Estimates from a network trained on simulations for real and hypothetical materials:

ML-r2SCAN+U run on blödite-type Na₂Fe(SO₄)₂·4H₂O (remark: without LO-TO splitting) finished: highest phonon wavenumber at q = 0 (without LO–TO splitting) = 3544 cm⁻¹
ML-r2SCAN run on InPS₄ [I4̄] (remark: without LO-TO splitting) finished: highest phonon wavenumber at q = 0 (without LO–TO splitting) = 539 cm⁻¹
ML-r2SCAN run on Be₄HgTe₄ [R3m] (remark: without LO-TO splitting) finished: highest phonon wavenumber at q = 0 (without LO–TO splitting) = 558 cm⁻¹
ML-r2SCAN+rVV10 run on CaYTeSe [R3m] (remark: without LO-TO splitting) finished: highest phonon wavenumber at q = 0 (without LO–TO splitting) = 208 cm⁻¹
ML-r2SCAN+U run on SrV₂O₆ (strontium metavanadate) [P1̄] (remark: without LO-TO splitting) finished: highest phonon wavenumber at q = 0 (without LO–TO splitting) = 967 cm⁻¹
ML-r2SCAN run on ScDyTeS₂ [I4/mmm] (remark: without LO-TO splitting) finished: highest phonon wavenumber at q = 0 (without LO–TO splitting) = 356 cm⁻¹
ML-r2SCAN run on Ba2CeTiO6 [Fm-3m] (remark: without LO-TO splitting) finished: highest phonon wavenumber at q = 0 (without LO–TO splitting) = 742 cm⁻¹
ML-r2SCAN run on WMgLaBaO₅N [P1] (remark: without LO-TO splitting) finished: highest phonon wavenumber at q = 0 (without LO–TO splitting) = 896 cm⁻¹
ML-r2SCAN+rVV10 run on ScLa₃O₆ [R3̄] (remark: without LO-TO splitting) finished: highest phonon wavenumber at q = 0 (without LO–TO splitting) = 593 cm⁻¹
ML-r2SCAN+rVV10 run on LuInAs₂ [I4̄2d] (remark: without LO-TO splitting) finished: highest phonon wavenumber at q = 0 (without LO–TO splitting) = 218 cm⁻¹
ML-r2SCAN run on MoK₄O₅ [P1̄] (remark: without LO-TO splitting) finished: highest phonon wavenumber at q = 0 (without LO–TO splitting) = 788 cm⁻¹
ML-r2SCAN run on Li3Rh2PuS6 [C2/m] (remark: without LO-TO splitting) finished: highest phonon wavenumber at q = 0 (without LO–TO splitting) = 360 cm⁻¹
ML-r2SCAN run on Na3HTe [P63/mmc] (remark: without LO-TO splitting) finished: highest phonon wavenumber at q = 0 (without LO–TO splitting) = 954 cm⁻¹
ML-r2SCAN run on YScN2 [Pna21] (remark: without LO-TO splitting) finished: highest phonon wavenumber at q = 0 (without LO–TO splitting) = 640 cm⁻¹
ML-r2SCAN+rVV10 run on LiAlTe2 [I-42d] (remark: without LO-TO splitting) finished: highest phonon wavenumber at q = 0 (without LO–TO splitting) = 361 cm⁻¹
ML-r2SCAN+rVV10 run on FeGa2S4 [I-4] (remark: without LO-TO splitting) finished: highest phonon wavenumber at q = 0 (without LO–TO splitting) = 362 cm⁻¹
ML-r2SCAN run on V₄N₃ [Pbam] (remark: without LO-TO splitting) finished: highest phonon wavenumber at q = 0 (without LO–TO splitting) = 672 cm⁻¹
ML-PBEsol+U run on Li5Ni4MnO10 [P-1] (remark: without LO-TO splitting) finished: highest phonon wavenumber at q = 0 (without LO–TO splitting) = 609 cm⁻¹
ML-r2SCAN+rVV10 run on ErYbNa₃KCl₁₀ [P2/c] (remark: without LO-TO splitting) finished: highest phonon wavenumber at q = 0 (without LO–TO splitting) = 284 cm⁻¹
ML-r2SCAN run on MgNiSn4 [I4/mcm] (remark: without LO-TO splitting) finished: highest phonon wavenumber at q = 0 (without LO–TO splitting) = 235 cm⁻¹
ML-r2SCAN run on La₃AsO₇ [P1̄] (remark: without LO-TO splitting) finished: highest phonon wavenumber at q = 0 (without LO–TO splitting) = 737 cm⁻¹
ML-r2SCAN run on C10H10F6N2PPd [P-1] (remark: without LO-TO splitting) finished: highest phonon wavenumber at q = 0 (without LO–TO splitting) = 3261 cm⁻¹
ML-r2SCAN+rVV10 run on Cu₂ZnSiS₄ (copper zinc silicon sulfide) [Pnna] (remark: without LO-TO splitting) finished: highest phonon wavenumber at q = 0 (without LO–TO splitting) = 534 cm⁻¹
ML-HSE06 run on Cu2Sn3Nb2O12 [P21/c] (remark: without LO-TO splitting) finished: highest phonon wavenumber at q = 0 (without LO–TO splitting) = 846 cm⁻¹